# Surrogate-model predictions for possibly hypothetical materials (not simulated directly)

We ran ML-r²SCAN+rVV10 on amorphous Zn36P34W16Ga14 oxide (remark: a learned potential made the glass) and found that its elastic modulus (E) is 55 GPa.